Surrogate-model predictions

According to ML-estimated r2SCAN+rVV10, the Pm$\bar{3}$m YbHg (100)/Fm$\bar{3}$m TiN (100) interface has a work of separation of 1.48 J m-2.
At the ML-estimated r2SCAN+rVV10 level, the Cmcm Pd$_3$S (001)/Pm$\bar{3}$m MgAu (110) interface shows a work of separation of 2.37 J m-2.
According to ML-estimated r2SCAN+rVV10, the Fm$\bar{3}$m Rh (111)/Fm$\bar{3}$m Pd (111) interface has a work of separation of 4.6 J m-2.
At the ML-estimated r2SCAN+rVV10 level, the Cmc2$_1$ Si$_2$N$_2$O (100)/R$\bar{3}$c NaNO$_3$ (10$\bar{1}$1) interface shows a work of separation of 1.62 J m-2.
At the ML-estimated r2SCAN+rVV10 level, the Fm$\bar{3}$m Ag (100)/P4/mmm CoPt (101) interface shows a work of separation of 2.7 J m-2.
According to ML-estimated r2SCAN+rVV10, Pm-3m MgAg(110) on P63/mmc Lu(10-11) has a work of separation of 2.22 J m-2.
According to ML-estimated r2SCAN+rVV10, the P6$_3$/mmc V$_2$AlC (0001)/P6$_3$/mmc BaAgP (0001) interface (remark: this method failed a lab check: work of separation) has a work of separation of 0.83 J m-2.
According to ML-estimated r2SCAN+rVV10, Cmmm Nb5B6(010) on Pnma MoGe2(001) has a work of separation of 4.37 J m-2.
According to ML-estimated r2SCAN+rVV10, the Pm$\bar{3}$m PrMg (100)/Fm$\bar{3}$m ThSe (100) interface has a work of separation of 1.17 J m-2.
According to ML-estimated r2SCAN+rVV10, Im-3m Nb(110) on Pmmn Cu3Al(100) has a work of separation of 3.83 J m-2.
At the ML-estimated r2SCAN+rVV10 level, Fm-3m Fe3Al(111) on Fm-3m ScS(100) shows a work of separation of 1.84 J m-2.
At the ML-estimated r2SCAN+rVV10 level, P63/mmc V2GaC(0001) on Pm-3m ScAl3(110) shows a work of separation of 3.77 J m-2.